Surrogate-model predictions

Q: What does ML-estimated r2SCAN+rVV10 give for C15 LuIr2(111)/B2 YAg(111)?
A: The W_sep is 4.4 J/m^2.

Task: estimate the ML-estimated r2SCAN+rVV10 result for post-perovskite CaPtO3(010)/orthorhombic InSbS3(001).
Answer: W_sep 1.1 J/m^2

Task: estimate the ML-estimated r2SCAN+rVV10 result for NaCl-type ErAs(100)/hexagonal MoC(10-10).
Answer: W_sep 2.3 J/m^2

Task: estimate the ML-estimated r2SCAN+rVV10 result for cubic TiN(100)/cubic AgBr(100) (remark: this method failed a lab check: work of separation).
Answer: W_sep 0.8 J/m^2